Machine-learning estimates for possibly hypothetical materials

[ML-r2SCAN meta-GGA] Cu₃Ge₅P₆ (I4̄3m): largest shear d = 2.43 pC/N
[ML-r²SCAN+rVV10] LaNi₉BiPt₃Se₂₄O₂ (R3̄m): resistivity times mean free path = 62.3 ×10⁻¹⁶ Ω m²
[ML-r2SCAN meta-GGA] ordered AgNa₀.₅Li₀.₅S (Ibam): r2SCAN gap without the coupling = 1.82 eV
[ML-r2SCAN meta-GGA] Mg₄Ga₂Ni₆Ge₅ (P3̄m1): Poisson ratio = 0.296